P41212 Ti5Si4(001) on P-3m1 HfTe2(0001); ML-r2SCAN+rVV10; ΔΦ (Ti<sub>5</sub>Si<sub>4</sub> relative to HfTe<sub>2</sub>) -1.09 eV
Ba<sub>2</sub>SiS<sub>4</sub> (barium orthothiosilicate) (P2<sub>1</sub>/m, monoclinic); ML-r2SCAN+rVV10 shifted to the HSE06 gap; direct absorption coefficient at 589 nm 0.0 per μm
Tl<sub>2</sub>CrBr<sub>3</sub>F (Cmmm, orthorhombic); ML-r2SCAN+U+rVV10; spacing of the two lowest conduction bands in the spin channel of the CBM 0.66 eV
Y<sub>3</sub>TaAl<sub>2</sub>In<sub>4</sub>Ga<sub>8</sub>Ag<sub>3</sub> (Amm2, orthorhombic); ML-r2SCAN meta-GGA; crystallographic density D<sub>x</sub> 7.33 g cm⁻³